Machine-learning estimates, not calculations

| Compound | Theory | Remark | Work of separation (WoS) [J m⁻²] |
|---|---|---|---|
| Ti2InN(0001) on top of CaTe(100) | ML-estimated r2SCAN+rVV10 | this method failed a lab check: work of separation | 1.4 |